Estimates for ideal, clean interfaces

{"formula": "C2/m Ni3Sn4(001) on Pm-3m HoRh(110)", "xc": "estimated r2SCAN+rVV10", "ideal work of separation [J m-2]": 2.5}
{"formula": "P63/mcm Ti5Si3(0001) on P63/mmc Hf(0001)", "xc": "estimated r2SCAN+rVV10", "ideal work of separation [J m-2]": 3.77}
{"formula": "MoGe2 (101)/Ba2ZrS4 (001) stack", "xc": "estimated r2SCAN+rVV10", "remark": "this method failed a lab check: work of separation", "ideal work of separation [J m-2]": 1.06}
{"formula": "ZnAl2O4 (110)/Pb2ZrTiO6 (100) [perovskite (110)] stack", "xc": "estimated r2SCAN+rVV10", "ideal work of separation [J m-2]": 2.97}
{"formula": "Ru5Si3 (010)/tetragonal PbTiO3 (100) stack", "xc": "estimated r2SCAN+rVV10", "remark": "this method failed a lab check: work of separation", "ideal work of separation [J m-2]": 1.8}
{"formula": "HfW2 (100)/NbAu2 (11-20) stack", "xc": "estimated r2SCAN+rVV10", "ideal work of separation [J m-2]": 4.86}
{"formula": "CoGe2 (111)/MgSe (100) stack", "xc": "estimated r2SCAN+rVV10", "remark": "this method failed a lab check: work of separation", "ideal work of separation [J m-2]": 0.5}
{"formula": "FeNi (001)/PdTe (10-11) stack", "xc": "estimated r2SCAN+rVV10", "ideal work of separation [J m-2]": 2.46}